Values estimated by a neural network (not calculations):

Q: What does an ML model of a learned potential give for amorphous Al2O3/Y2O3-doped SiO2 (11.7 mol% Al2O3 and 11 mol% Y2O3)?
A: The density is 2.83 g/cm³.